| crystal | space group | theory | density [g/cm^3] |
|---|---|---|---|
| Rb3Y3PuS8 | #166 | ML-r2SCAN+rVV10 | 3.95 |